README: all listed values are machine-learned estimates of what the stated method would give and should not be cited as calculations or measurements. Some random noise has been added.

Question: For the Cr_i defect at the Si(111) face beneath a layer of CaGe2 (remark: an idealized interface), what is the segregation energy (final minus initial energy as the dopant leaves the semiconductor interior for the best interface site) in estimated r2SCAN? Answer: -0.5 eV.
For the Mo_i defect adjacent to Cd on the Si sublattice in Si, the binding energy (drop in energy from two distant neutral defects to one neutral pair) expected from estimated HSE06 is 1.7 eV.
In the estimated r2SCAN description of the Cr_i defect at the interface of SiGe(001) with an overlayer of Au (fcc) (remark: an idealized interface), the segregation energy (best interface site versus semiconductor bulk, negative values favour pile-up) is -1.3 eV.
For reference, the estimated r2SCAN segregation energy (negative when the best interface site is more stable than a site inside the semiconductor) for the RhSi/SiGe(110) interface with the Te_Si substitutional defect (remark: an idealized interface) is -2.00 eV.
Based on estimated HSE06, the binding energy (energy released when two neutral defects form a neutral pair) for Zr substituting for Si adjacent to the Co_i defect in Si is estimated at about 1.5 eV.
The predicted relaxed work of separation (impurity left on the energetically preferred surface) for Sn(100) on WSi2(001) (molybdenum disilicide structure) with H at an areal density of 3.9 nm^-2 trapped beneath the film (remark: not checked against measurements), using estimated r2SCAN, is about 1.1 J/m2.
The predicted energy of segregation (dopant at the optimal interface site minus dopant in the semiconductor) for interstitial W located at the Si(110)/Au boundary (remark: an idealized interface), using estimated r2SCAN, is about -1.36 eV.
For Rh(001) on monazite-type LaPO4(010) with S at 7.0 atoms per nm² between them (remark: not checked against measurements), estimated r2SCAN gives the work of separation (relaxed separated slabs minus the joined interface, per unit area, with the impurity on its preferred side) as about 0.1 J/m2.
Applied to an interface holding Cl at an areal density of 3.5 nm^-2 between Bi(0001) and MnP-type NiSi(111) (remark: not checked against measurements), estimated r2SCAN gives the relaxed interfacial work of separation as 0.13 J/m2.
The short answer is that the estimated r2SCAN relaxed work of separation for C-ended tungsten carbide-type WC(0001) coated with Zn(0001), with C at a dose of 7.8e14 cm^-2 at the boundary (remark: not checked against measurements) is 0.9 J/m².
The estimated HSE06 result for the interstitial trapping energy of the complex formed when a single Al interstitial joins a monovacancy with four Be substituted in its first shell in silicon (remark: all defects neutral) is 3.1 eV.
For a single Se atom replacing O adjacent to the Be_Si substitutional defect in α-quartz SiO2, the estimated HSE06 pair stabilization energy (energy saved by combining two neutral defects into a neutral complex) is 3.41 eV.
If estimated r2SCAN+rVV10 is used for Nb(110)/β-YF3-type YF3(010) with 8.4e14 atoms/cm² of O between film and substrate (remark: this method failed a lab check: a work of adhesion's change between two substrates), the resulting relaxed interfacial work of separation is about 0.7 J/m².
When the Al_Si substitutional defect at the interface of amorphous Y2O3 on SiGe(001) (remark: an idealized interface; a learned potential made the glass) is treated with estimated r2SCAN, the interfacial dopant segregation energy is -1.1 eV.
